At the ML-r2SCAN+rVV10 with HSE06 band edges level, monolayer MoSSe (Se side down) on an As(0001) electrode (remark: this method failed a lab check) shows an n-SBH of 0.66 eV.

According to ML-r2SCAN+rVV10, amorphous GeAsS (atomic ratio Ge:As:S = 34:32:34) (remark: a learned potential made the glass) has a formation energy of -0.07 eV per atom.